Machine-learning estimates, not calculations

Formula & Method & Work of separation [J/m²] \\
\hline
film of ThRh$_3$ (110) (Pm$\bar{3}$m) on HfRu (110) (Pm$\bar{3}$m) & surrogate r²SCAN+rVV10 & 4.72 \\